Calculated results with some random noise added

Calculations on Mg on the Si sublattice immediately neighbouring Ga substituting for Si in alpha-quartz SiO2 (P3221) with approximate HSE06 yield a transition level above valence band (0/-1) of 2.38 eV.
Calculations on Ca in place of one Al atom paired with a Hf atom occupying an Al site in wurtzite AlN with approximate HSE06 yield a +1/0 level relative to the VBM of 0.91 eV.
With approximate HSE06, we obtain for the Lu_Hf-Li_i complex in m-HfO2 a (+1/0) level measured from the valence band maximum of 0.34 eV.
With approximate HSE06, we obtain for a complex of the La-on-Zr substitution and the Mg-on-Zr substitution at nearest-neighbour separation in monoclinic ZrO2 (remark: the host may rearrange around La_Zr–Mg_Zr(+1); a lower state of La_Zr–Mg_Zr(+1) may be missing; the host may rearrange around La_Zr–Mg_Zr(0)) a (+1/0) level measured from the valence band maximum of 0.02 eV.